Crystal & Symmetry & Method & Plasma frequency [eV] \\
\hline
MnZrGe & No. 74 & ML-r²SCAN & 2.3 \\